Crystal  Space group  Method  Estimated lowest direct bandgap [eV]
La2Se2S  Pnma, orthorhombic  ML-HSE06  1.3